Estimated by a model fitted to DFT

[ML-r2SCAN+rVV10] P213 PdGa(100) on P63mc AlN(10-10) (remark: this method failed a lab check: work of separation): work per unit area to separate the interface into two free surfaces = 2.1 J/m²
[ML-r2SCAN+rVV10] technetium (0001)/beryllium sulfide (110) interface (remark: this method failed a lab check: work of separation): work per unit area to separate the interface into two free surfaces = 1.6 J/m²
[ML-r2SCAN+rVV10] TmTl (100)/AlGaN2 (100) [wurtzite (11-20)] interface (remark: this method failed a lab check: work of separation): work per unit area to separate the interface into two free surfaces = 3.3 J/m²
[ML-r2SCAN+rVV10] Pt2Ge (10-10)/MgAu (110) interface: work per unit area to separate the interface into two free surfaces = 2.6 J/m²
[ML-r2SCAN+rVV10] V3S (110)/Cu15Si4 (100) interface: work per unit area to separate the interface into two free surfaces = 2.7 J/m²
[ML-r2SCAN+rVV10] Pbcn Rh2S3(100) on P4/nmm SrHBr(001): work per unit area to separate the interface into two free surfaces = 0.6 J/m²
[ML-r2SCAN+rVV10] nickel (001) deposited on TiSi-terminated pentatitanium trisilicide (0001) (remark: this method has passed no lab check, and failed one on pairs that react): reversible work per unit area to separate the interface into two free surfaces = 4.4 J/m²
[ML-r2SCAN+rVV10] Pm-3m HfRu(110) on P31c Si3N4(10-10) (remark: this method failed a lab check: work of separation): work per unit area to separate the interface into two free surfaces = 3.7 J/m²
[ML-r2SCAN+rVV10] CoSn (20-21)/Ta2Ni (101) interface: work per unit area to separate the interface into two free surfaces = 4.2 J/m²
[ML-r2SCAN+rVV10] Amm2 KNbO3(100) on R-3m NaTmS2(10-14): work per unit area to separate the interface into two free surfaces = 0.5 J/m²
[ML-r2SCAN+rVV10] tantalum iridium telluride (001)/palladium (111) interface: work per unit area to separate the interface into two free surfaces = 1.8 J/m²
[ML-r2SCAN+rVV10] Im-3m Na(111) on I4/mmm In(101): work per unit area to separate the interface into two free surfaces = 0.9 J/m²
[ML-r2SCAN+rVV10] Pm-3m TbZn(110) on P21/m Pt6Si5(001): work per unit area to separate the interface into two free surfaces = 3.3 J/m²
[ML-r2SCAN+rVV10] Pnnm NiSb2(101) on Pnnm PtGe2(101): work per unit area to separate the interface into two free surfaces = 2 J/m²
[ML-r2SCAN+rVV10] TaRu (111)/RuAl2 (111) interface (remark: this method failed a lab check: work of separation): work per unit area to separate the interface into two free surfaces = 4.2 J/m²
[ML-r2SCAN+rVV10] silver gallium selenide (110)/calcium oxide (100) interface: work per unit area to separate the interface into two free surfaces = 0.5 J/m²
[ML-r2SCAN+rVV10] Pnma PtSi(011) on P42/mnm CoF2(101) (remark: this method failed a lab check: work of separation): work per unit area to separate the interface into two free surfaces = 1.1 J/m²
[ML-r2SCAN+rVV10] rubidium azide (001)/platinum diarsenide (100) interface: work per unit area to separate the interface into two free surfaces = 0.6 J/m²
[ML-r2SCAN+rVV10] tungsten disilicide (001)/tantalum hemicarbide (0001) interface: work per unit area to separate the interface into two free surfaces = 4.9 J/m²
[ML-r2SCAN+rVV10] RbSmO2 (10-11)/silver aluminum selenide (110) interface: work per unit area to separate the interface into two free surfaces = 0.9 J/m²
[ML-r2SCAN+rVV10] nickel disilicide (110)/trinickel boride (001) interface: work per unit area to separate the interface into two free surfaces = 3.9 J/m²
[ML-r2SCAN+rVV10] TiIr3 (111)/La10Si8O3 (10-10) interface: work per unit area to separate the interface into two free surfaces = 3.5 J/m²
[ML-r2SCAN+rVV10] LaPd3 (110)/copper niobium selenide (110) interface (remark: this method failed a lab check: work of separation): work per unit area to separate the interface into two free surfaces = 1.9 J/m²
[ML-r2SCAN+rVV10] Pm-3m NbO(110) on P4/nmm AgLaOS(102) (remark: this method failed a lab check: work of separation): work per unit area to separate the interface into two free surfaces = 1.8 J/m²
[ML-r2SCAN+rVV10] silver (111)/platinum silicide (100) interface: work per unit area to separate the interface into two free surfaces = 2.2 J/m²
[ML-r2SCAN+rVV10] LiPb (11-20)/SrCaSn (100) interface (remark: this method failed a lab check: work of separation): work per unit area to separate the interface into two free surfaces = 0.8 J/m²
[ML-r2SCAN+rVV10] aluminum (111) deposited on lanthanum gallate (100) (remark: this method failed a lab check: a work of adhesion's change between two substrates): reversible work per unit area to separate the interface into two free surfaces = 1.4 J/m²
[ML-r2SCAN+rVV10] RbDyO2 (0001)/c-BN (110) interface: work per unit area to separate the interface into two free surfaces = 0.4 J/m²
[ML-r2SCAN+rVV10] silver (110)/copper germanium selenide (010) interface (remark: this method failed a lab check: work of separation): work per unit area to separate the interface into two free surfaces = 1.2 J/m²
[ML-r2SCAN+rVV10] copper (110)/niobium phosphide (001) interface: work per unit area to separate the interface into two free surfaces = 3.7 J/m²
[ML-r2SCAN+rVV10] MgAl2Se4 (0001)/magnesium germanium phosphide (110) interface: work per unit area to separate the interface into two free surfaces = 0.2 J/m²
[ML-r2SCAN+rVV10] P42/n Hf3Ge(110) on Pnma Ru2Si(001): work per unit area to separate the interface into two free surfaces = 5.2 J/m²